Values estimated by a neural network for real and hypothetical materials (not simulated directly)

CsAl4GaTeAs6 in P-3, No. 147
functional: ML-r²SCAN+rVV10
effective mass of electrons: 0.38 m_e

CaY2HfSe6 in Imma, No. 74
functional: ML-r²SCAN+rVV10
effective mass of electrons: 0.52 m_e

Ba8NbCd4Bi5O28 in P2/c, No. 13
functional: ML-r²SCAN+rVV10
effective mass of electrons: 0.38 m_e

FrAs4O6I in P2_1/c, No. 14
functional: ML-r²SCAN+rVV10
effective mass of electrons: 0.91 m_e

LiV(HPO4)2 in P2_12_12, No. 18
functional: ML-r²SCAN+U
effective mass of electrons: 6.5 m_e

NaInZr2O6 in Pmn2_1, No. 31
functional: ML-r²SCAN
effective mass of electrons: 0.57 m_e

Pb2Pt2H11 in P3_2, No. 145
functional: ML-r²SCAN+U
effective mass of electrons: 0.63 m_e

Zr2O(AsO4)2 in C2/m
functional: ML-r²SCAN
effective mass of electrons: 1.95 m_e

Mg3Fe6MoBr25Cl3 in C2/m, No. 12
functional: ML-r²SCAN+U+rVV10
effective mass of electrons: 14.9 m_e

Tb4TlSbSe9 in Aea2, No. 41
functional: ML-r²SCAN
effective mass of electrons: 1.13 m_e

K5AmMo4O16 in P2/m, No. 10, carriers: electrons
functional: ML-HSE06 with spin-orbit coupling where it matters, over all directions
effective mass of electrons: 25.0 m_e

CsK5TeF12 in P-1, No. 2
functional: ML-r²SCAN
effective mass of electrons: 1.97 m_e

BiCrS3 in P2_1/m, No. 11
functional: ML-r²SCAN+rVV10
effective mass of electrons: 0.93 m_e

NaAgThF6 in P-31c, No. 163
functional: ML-r²SCAN
effective mass of electrons: 0.65 m_e

C4H5BK2O7 in P212121
functional: ML-r²SCAN+rVV10
effective mass of electrons: 8.9 m_e

Ba3TeSe2 in Immm, No. 71
functional: ML-r²SCAN
effective mass of electrons: 0.40 m_e